Rb3 S6 U1 Zn2 (#12) was studied in ML-r2SCAN+rVV10, where its predicted E_g^dir equals 1.47 eV.